A fitted model's guesses (not calculations)

ML-r²SCAN+rVV10 with HSE06 band edges gives a half-Heusler YNiSb(110)/hexagonal ZnO(11-20) junction a hole barrier from YNiSb into ZnO of 2.47 eV.
ML-r²SCAN+rVV10 with HSE06 band edges gives an orthorhombic InSbS3(001)/rhombohedral KTbS2(0001) junction, lattice match 2 (remark: 4f levels left out) a hole barrier from InSbS3 into KTbS2 of -1.92 eV.
ML-PBEsol gives a (041)-oriented surface of UAg4Cd2 (Cmmm, #65) a vacuum work function of 4.01 eV.
ML-r²SCAN+rVV10 predicts that Mg72Y28 glass (at.%) (remark: a learned potential made the glass) has an energy of formation from the elements of 0.03 eV atom⁻¹.
ML-r²SCAN+rVV10 gives NaAg2Sn (P6_3/m, #176) an estimated bandgap energy of 0.00 eV.
an ML model of a dielectric-dependent hybrid with spin–orbit coupling predicts that LaAlO3/BiInO3 on KTaO3(001) (remark: this method failed a lab check) has a hole barrier from LaAlO3 into BiInO3 of -0.76 eV.
ML-r²SCAN+D4 gives Ba(NH3)F2 (Cm, #8) an estimated bandgap energy of 5.70 eV.
ML-r2SCAN gives Hf7Ga10N2 (P-6m2, #187) a bulk modulus K of 134 GPa.